Estimates for ideal, clean interfaces

Task: estimate the ML-estimated r²SCAN+rVV10 result for hexagonal Ti (10-10) on a hexagonal MoSe2 (0001) substrate (remark: this method failed a lab check: work of separation).
Answer: work of separation 1.77 J/m²

Q: What does ML-estimated r²SCAN+rVV10 give for cubic Yb (111) on an orthorhombic PtSi (011) substrate?
A: The work of separation is 2.88 J/m².

Q: What does ML-estimated r²SCAN+rVV10 give for fcc Pt (111) on a tetragonal RbAgO (110) substrate (remark: this method failed a lab check: work of separation)?
A: The work of separation is 0.92 J/m².

Task: estimate the ML-estimated r²SCAN+rVV10 result for cubic NiMnSb (110) on a cubic GaAs (110) substrate (remark: this method failed a lab check: work of separation).
Answer: work of separation 1.86 J/m²

Q: What does ML-estimated r²SCAN+rVV10 give for R-3m HgIn(10-14) on P-3m1 ThCu2P2(10-11) (remark: this method failed a lab check: work of separation)?
A: The work of separation is 0.91 J/m².

Q: What does ML-estimated r²SCAN+rVV10 give for tetragonal YSi2 (001) on a hexagonal NiSb (10-11) substrate?
A: The work of separation is 2.77 J/m².

Q: What does ML-estimated r²SCAN+rVV10 give for cubic PtAl (110) on an orthorhombic NiSi (001) substrate?
A: The work of separation is 3.33 J/m².

Q: What does ML-estimated r²SCAN+rVV10 give for Cmc21 Sr2Nb2O7(010) on F-43m GaAs(100)?
A: The work of separation is 0.73 J/m².

Task: estimate the ML-estimated r²SCAN+rVV10 result for cubic Nb3Sn (111) on a TiSi2 (010) (Fddd) substrate.
Answer: work of separation 3.68 J/m²

Task: estimate the ML-estimated r²SCAN+rVV10 result for trigonal Ta2C (0001) on an orthorhombic V3B4 (112) substrate.
Answer: work of separation 5.32 J/m²

Q: What does ML-estimated r²SCAN+rVV10 give for tetragonal Ta4N5 (001) on a cubic ScN (100) substrate (remark: this method failed a lab check: work of separation)?
A: The work of separation is 2.15 J/m².

Task: estimate the ML-estimated r²SCAN+rVV10 result for Pmmn Cu3Al(001) on Pm-3m YbHg(100).
Answer: work of separation 2.54 J/m²